Estimates for ideal, clean interfaces

R-3c LaCuO3(10-14) on top of Fm-3m KCl(110) by ML-r2SCAN+rVV10 (remark: this method failed a lab check: work of separation) -> work per unit area to separate the interface into two free surfaces 0.41 J/m²
Fm-3m Pd(110) on top of Fm-3m PbTe(100) by ML-r2SCAN+rVV10 (remark: this method failed a lab check: work of separation) -> work per unit area to separate the interface into two free surfaces 2.15 J/m²
P63/mmc Co(0001) on C2/c ZrMo2O8(11-1) by ML-r2SCAN+rVV10 (remark: this method failed a lab check: work of separation) -> work per unit area to separate the interface into two free surfaces 1.46 J/m²
Pnnm InS(101) on top of C2/m Al2O3(100) by ML-r2SCAN+rVV10 -> work per unit area to separate the interface into two free surfaces 0.39 J/m²
Pm-3n W(100) on P41212 SiO2(100) by ML-r2SCAN+rVV10 (remark: this method failed a lab check: work of separation) -> work per unit area to separate the interface into two free surfaces 2.78 J/m²
P4_2/mnm GeO2(100) on top of P4_2/mnm TiO2(110) by ML-r2SCAN+rVV10 -> work per unit area to separate the interface into two free surfaces 0.39 J/m²
I4/mcm Zr2Si(211) on top of Im-3m Na(100) by ML-r2SCAN+rVV10 -> work per unit area to separate the interface into two free surfaces 1.07 J/m²
P6_3/mmc Ta2GaC(0001) on top of P2/c InNbO4(010) by ML-r2SCAN+rVV10 (remark: this method failed a lab check: work of separation) -> work per unit area to separate the interface into two free surfaces 2.84 J/m²